Surrogate-model predictions

tetragonal TiAlN2(001) [rock salt (100)]/rhombohedral NaScO2(10-14)
functional: surrogate r2SCAN+rVV10
remark: this method failed a lab check: work of separation
interface separation energy: 1.14 J/m^2

Pd(111) coating on anti-CdI2-structured Ta2C(01−11)
functional: surrogate r2SCAN+rVV10
remark: this method has passed no lab check, and failed one on pairs that react
work of interfacial separation per unit area: 4.31 J/m^2

orthorhombic Ba2ZnAs2(010)/cubic Li2AgSb(110)
functional: surrogate r2SCAN+rVV10
interface separation energy: 0.65 J/m^2

cubic CaTe(100)/pyroxene-type BiGaO3(100)
functional: surrogate r2SCAN+rVV10
interface separation energy: 0.82 J/m^2

Pt(111) coating on Si-terminated caesium chloride-structured RuSi(111)
functional: surrogate r2SCAN+rVV10
remark: this method has passed no lab check, and failed one on pairs that react
work of interfacial separation per unit area: 4.33 J/m^2

orthorhombic PtSi(100)/tetragonal MnF2(101)
functional: surrogate r2SCAN+rVV10
remark: this method failed a lab check: work of separation
interface separation energy: 0.94 J/m^2

hexagonal LaGa2(0001)/monoclinic PbTi3O7(001)
functional: surrogate r2SCAN+rVV10
remark: this method failed a lab check: work of separation
interface separation energy: 2.5 J/m^2

hexagonal Ru(0001)/cubic NaBr(110)
functional: surrogate r2SCAN+rVV10
remark: this method failed a lab check: work of separation
interface separation energy: 0.74 J/m^2

Ce(001) coating on FeB-structured TiSi(001)
functional: surrogate r2SCAN+rVV10
remark: this method has passed no lab check, and failed one on pairs that react
work of interfacial separation per unit area: 2.71 J/m^2

face-centered cubic Au(111)/cubic MgRh2O4(111)
functional: surrogate r2SCAN+rVV10
remark: this method failed a lab check: work of separation
interface separation energy: 1.83 J/m^2

F-43m SiC(110) on Fm-3m Na2Te(110)
functional: surrogate r2SCAN+rVV10
interface separation energy: 0.87 J/m^2

P21/m MoTe2(001) on Fd-3m LiZn(100)
functional: surrogate r2SCAN+rVV10
interface separation energy: 0.82 J/m^2